Values estimated by a neural network for real and hypothetical materials (not simulated directly):

[ML-r²SCAN+rVV10] Ru(0001)–OsB2(210) (ruthenium diboride structure) interface (remark: this method failed a lab check): interface separation energy = 4.2 J/m^2
[ML-r²SCAN+rVV10] CuZn(110)–ZnF2(100) (rutile structure) interface (remark: this method failed a lab check): interface separation energy = 0.5 J/m^2
[ML-r²SCAN+rVV10] Cu(001)–LiCl(001) (rock salt structure) interface (remark: this method failed a lab check): interface separation energy = 0.4 J/m^2
[ML-r²SCAN+rVV10] Cu3Au(111)–Mo-terminated Mo3Si(001) (A15 structure) interface (remark: this method failed a lab check): interface separation energy = 3.2 J/m^2
[ML-r²SCAN+rVV10] CoAl(110)–Mg-terminated MgB2(0001) (aluminium diboride structure) interface (remark: this method failed a lab check): interface separation energy = 2.9 J/m^2
[ML-r²SCAN+rVV10] Mo(110)–LaInO3(001) (orthorhombic perovskite structure) interface (remark: this method failed a lab check): interface separation energy = 2.8 J/m^2
[ML-r²SCAN+rVV10] Al(111)–CeO2(111) (fluorite structure) interface (remark: this method failed a lab check): interface separation energy = 1.7 J/m^2
[ML-r²SCAN+rVV10] CoAl(110) on ZnF2(110) (rutile structure) (remark: this method failed a lab check): interface separation energy = 0.8 J/m^2
[ML-r²SCAN+rVV10] CoAl(110)–GaN(10−10) (wurtzite structure) interface (remark: this method failed a lab check): interface separation energy = 2.2 J/m^2
[ML-r²SCAN+rVV10] Pd(001) on V-ended VB2(0001) (aluminium diboride structure) (remark: this method failed a lab check): interface separation energy = 5.5 J/m^2
[ML-r²SCAN+rVV10] Pb(001)–Hf-terminated SrHfO3(010) (orthorhombic perovskite structure) interface (remark: this method failed a lab check): interface separation energy = 0.5 J/m^2
[ML-r²SCAN+rVV10] Sn(100)–MgTiO3(0001) (ilmenite structure) interface (remark: this method failed a lab check): interface separation energy = 0.6 J/m^2
[ML-r²SCAN+rVV10] Ce(111) on ZrSi2(001) (C49 structure) (remark: this method failed a lab check): interface separation energy = 3.0 J/m^2
[ML-r²SCAN+rVV10] Rh(001)–LiNbO3(11−20) (lithium niobate structure) interface (remark: this method failed a lab check): interface separation energy = 1.5 J/m^2
[ML-r²SCAN+rVV10] Zn(0001) on In2O3(110) (bixbyite structure) (remark: this method failed a lab check): interface separation energy = 1.2 J/m^2
[ML-r²SCAN+rVV10] TiAl(101) on Ta-ended Ta2AlC(0001) (211 MAX structure) (remark: this method failed a lab check): interface separation energy = 4.5 J/m^2